Formula & Space group & Method & Bulk resistivity at room temperature [μΩ·cm] \\
\hline
Er3Ti9Zn9Te2C4 & Immm & ML-DFT (PBEsol) & 119 \\
MoN & P63/mmc & ML-DFT (PBEsol) & 15 \\
Bi$_3$Y$_2$Sm & P$\bar{3}$m1, no. 164 & ML-DFT (r2SCAN) & 26 \\
Ir$_2$Mg$_5$La & Immm, no. 71 & ML-DFT (r2SCAN) & 21 \\
Zr2VRh & P4/mmm & ML-DFT (r2SCAN) & 42 \\
Zr2GeSi & P21/m & ML-DFT (r2SCAN) & 22 \\
PdFeSb & P2$_1$/m, no. 11 & ML-DFT (r2SCAN) & 49 \\
InTi$_2$HfC & P4/mmm, no. 123 & ML-DFT (r2SCAN) & 48 \\
PrCu2Zn3 & P6/mmm & ML-DFT (r2SCAN) & 23 \\
Ce3Ti3BeSi3C2 & Pm & ML-DFT (r2SCAN) & 98 \\
Zn$_{16}$Ni$_7$Ti$_6$ & Fm$\bar{3}$m, no. 225 & ML-DFT (r2SCAN) & 85 \\
BiCu2 & Fd-3m & ML-DFT (r2SCAN) & 18 \\